Approximate values: calculated results with some random noise added.

For diffusion of the Ru(Al)-V(Al) complex in aluminum, we find the approximate r2SCAN E_bind of the vacancy-impurity complex (attractive if > 0) to be 0.05 eV.
The approximate HSE06 result for the metastable (-3/-4) thermodynamic transition level below the conduction band edge of the Si(Hf)–V(Zr) pair in monoclinic ordered Hf0.5Zr0.5O2 (Pc, alloy with ordered site occupancy) (remark: Si_Hf–v_Zr(-4) may not be converged; Si_Hf–v_Zr can rearrange into a lower defect) is about 3.99 eV.
Note on Ge on Y's site next to Si on Y's site in cubic Y2O3 (Ia-3): pair binding energy (isolated defects minus complex) for neutral defects with approximate HSE06 is about 3.2 eV.
Question: For the C(O)–H(i) pair in alpha-alumina, what is the pair binding energy (isolated defects minus complex) for Fermi level in the middle of the gap in approximate HSE06? Answer: 2.64 eV.
For diffusion of the W(Ta)-V(Ta) complex in bcc tantalum (Im-3m), we find the approximate r2SCAN E_bind of the vacancy-impurity complex (attractive if > 0) to be 0.08 eV.
We consider an AlSb0.9375As0.0625/GaSb heterostructure (substrate: GaSb(001)), for which the approximate HSE06 + spin-orbit coupling conduction band step from AlAs0.0625Sb0.9375 to GaSb is about -0.35 eV.
What does approximate r2SCAN give for the free energy change per solute atom on segregation from the bulk to grain boundaries of Br solute in Ir at 400 K? about -1.7 eV.
Applied to Fe in place of Al or Ga at the interface of AlN on GaN(0001) (2.85×10¹⁴ per cm²), approximate r2SCAN gives the energy of segregation to the interface from within GaN as about -0.08 eV.
Using approximate r2SCAN+rVV10 with HSE06 band edges, we find that the valence band step from WTe2 to HfSe2 for WTe2 on HfSe2 (remark: unreliable, as it has next to no gap; this method failed a lab check: barrier for holes) is about -1.38 eV.
Result for the N(O)–V(O) pair in rutile germanium dioxide (remark: N_O–v_O(+4) may not be converged), approximate HSE06 level, (+4/+2) thermodynamic transition level above the valence band edge: about -0.17 eV.
In this work, the E_seg per defect for a Σ3(112) grain boundary in W with F in hole 1 and Si in hole 3 and S for its tight atom, in a 3-fold cell at the approximate r2SCAN (Ansatz, on a learned potential's structure, mesh ang: 24, spin orbit: True) level is -0.34 eV.
The approximate r2SCAN prediction for the 3D migration barrier of oxygen diffusing interstitially in silicon (net charge 0) (remark: At the highest saddle the closed shell isn't the lowest electronic state) is 2.7 eV.
